Machine-learning estimates, not calculations

{"compound": "3C-SiC", "system": "Ni on Si moving with a neighbouring V_Si, q = -1", "method": "estimated r2SCAN", "migration energy [eV]": 3.64}